# Approximate values from a learned model for known or invented materials (not simulated directly)

formula & space group & system & theory & energy of formation [eV] \\
\hline
Sc3Fe2Cu3 & No. 63 & neutral Fe-site vacancy, μ_Fe at the Fe-rich limit & ML-r²SCAN & 1.0 \\